crystal, symmetry, system, theory, remark, result
CrIn2Te4, P-3m1, -, ML-r2SCAN+rVV10, -, fractional change in magnetic moment per fractional change in volume 0.21
ZnAu2Ca8, C2/m, -, ML-DFT-r2SCAN, -, N(E_F) 0.77 per eV per atom
La3Ga2NiO8, P-42m, -, ML-DFT-r2SCAN, -, lattice vibrational free energy at 100 K 52.3 meV atom⁻¹
Hg2CaH3Cl3O3, P2_1/m, at T = 300 K, ML-DFT-r2SCAN, -, κ_L 0.94 W/(m K)
a-In2O3-SnO2-GeO2-ZnO (molar ratio 15.6:28.9:30.1:25.4), -, -, ML-r2SCAN with HSE06's shift, a learned potential made the glass; this method failed a lab check, refractive index (633 nm) 1.996
Ag16B15NO32, P1, -, ML-DFT-r2SCAN, -, predicted minimum direct band gap 0.99 eV
CaTi4Sb6O24, R-3, -, ML-DFT-r2SCAN, -, c-axis electron effective mass 2.9 m0
FeIn2As3O12, P1, -, ML-r2SCAN shifted to the HSE06 gap, -, energy at which direct absorption first reaches 1 per micrometre 4.20 eV